Surrogate-model predictions

Calculations on F-43m CdTe(110) on I-42d ZnGeAs2(110) with ML-r²SCAN+rVV10 yield an ideal work of separation of 0.47 J/m².

With ML-r²SCAN+rVV10, we obtain for fcc Pd (111) on top of rhombohedral LiPb (10-11) an ideal work of separation of 2.56 J/m².

Calculations on cubic Co2MnGa (110) on top of sulvanite-type Cu3TaTe4 (100) with ML-r²SCAN+rVV10 (remark: this method failed a lab check: work of separation) yield an ideal work of separation of 1.33 J/m².

Calculations on tetragonal WSi2 (001) on top of cubic Ba2MgWO6 (110) with ML-r²SCAN+rVV10 (remark: this method failed a lab check: work of separation) yield an ideal work of separation of 1.55 J/m².

Calculations on cubic RuAl (100) on top of trigonal TiSe2 (0001) with ML-r²SCAN+rVV10 yield an ideal work of separation of 2.53 J/m².

Calculations on orthorhombic TiSi (001) on top of tetragonal Hf3Si2 (110) with ML-r²SCAN+rVV10 yield an ideal work of separation of 3.72 J/m².

With ML-r²SCAN+rVV10, we obtain for rhombohedral Ni3Se2 (01-12) on top of cubic Fe (110) an ideal work of separation of 2.38 J/m².

With ML-r²SCAN+rVV10, we obtain for cubic Fe (111) on top of cubic Mo3Ge (100) an ideal work of separation of 4.63 J/m².